Machine-learning estimates, not calculations

Calculations on cubic titanium carbide (100)/cubic FeNi₃(100) with surrogate r2SCAN+rVV10 yield an interfacial work of separation of 3.81 J m⁻².
With surrogate r2SCAN+rVV10, we obtain for P4/nmm NdOCl(001) on R-3m Ba3P2O8(0001) an interfacial work of separation of 0.26 J m⁻².
With surrogate r2SCAN+rVV10, we obtain for cubic SrHg(111)/monoclinic zinc metavanadate (001) (remark: this method failed a lab check: work of separation) an interfacial work of separation of 2.09 J m⁻².
Calculations on cubic potassium chloride (100)/spinel zinc rhodium oxide (100) with surrogate r2SCAN+rVV10 yield an interfacial work of separation of 0.96 J m⁻².
With surrogate r2SCAN+rVV10, we obtain for rhombohedral alumina(01-12)/antifluorite beryllium carbide (111) an interfacial work of separation of 1.64 J m⁻².
With surrogate r2SCAN+rVV10, we obtain for tetragonal hafnium dihydride (101)/tantalum nitride (10-10) (P-6m2) an interfacial work of separation of 3.04 J m⁻².
Calculations on P21212 Pd7Se4(100) on P42/n Nb3Si(100) with surrogate r2SCAN+rVV10 yield an interfacial work of separation of 4.2 J m⁻².
With surrogate r2SCAN+rVV10, we obtain for P43212 ZnP2(001) on Pnma Ca2SiO4(100) an interfacial work of separation of 0.96 J m⁻².